Values estimated by a neural network for possibly hypothetical materials

When an isolated Cu solute atom in elemental bismuth (R-3m, no. 166) is calculated with ML-r2SCAN+rVV10, the heat of solution from its element is 1.6 eV. We ran ML-r2SCAN with HSE06 band edges on a NbNi3/α-Ga2O3(11-20) Schottky contact (remark: this method failed a lab check) and found that its electron barrier is 0.7 eV. When the monoclinic CaGa4O7(100)/cubic SnF3(100) heterojunction is calculated with ML-r2SCAN+rVV10 with HSE06 band edges, the valence offset (film less substrate) is -0.6 eV. We ran ML-r2SCAN+rVV10 on amorphous 48.1Ga2O3·40.6In2O3·11.3TiO2 (remark: a learned potential made the glass) and found that its formation energy is -2.0 eV/atom. When amorphous Te25Sb41As34 is calculated with ML-HSE (remark: a learned potential made the glass), the estimated gap without tail states is 1.2 eV. We ran ML-r²SCAN on Ac1 At1 Bi2 O4 (P4/mmm, no. 123) and found that its energy of formation is -2.0 eV/atom. When B2 Na2 S5 (Pnma, no. 62) is calculated with ML-r²SCAN, the electronic permittivity is 3.5. When PbSn0.25Ti0.75O3/BaTiO3 on Ba0.5Pb0.5HfO3(001) is calculated with an ML model of a dielectric-dependent hybrid + SOC (remark: this method failed a lab check), the hole barrier from the first layer into the second is 0.5 eV. When the Cd0.6875Zn0.3125Se/ZnSe0.875S0.125 heterojunction, strained to InP (110) is calculated with ML-HSE06 + SOC (remark: this method failed a lab check), the hole barrier from the first layer into the second is 0.0 eV. When an isolated Fe solute atom in manganese metal (P4132, no. 213) is calculated with ML-r²SCAN, the heat of solution from its element is -0.1 eV. When TiO2-terminated SrTiO3(001) (cubic perovskite structure) covered by AgMg(110) is calculated with ML-r2SCAN+rVV10 (remark: this method failed a lab check), the work of separation is 1.4 J/m². When Ge vacancy in Ba2GeSe4 (P21/m) (in the growth that favours it most) is calculated with ML-r2SCAN+rVV10 with HSE06 band edges (remark: further charges may be stable), the formation energy with Fermi level in mid gap is 1.4 eV.